# Neural-network predictions for possibly hypothetical materials (not calculations)

compound	space group	method	m<sub>e</sub>* [m₀]
monoclinic magnesium metasilicate	P2<sub>1</sub>/m	ML-r²SCAN+rVV10	0.5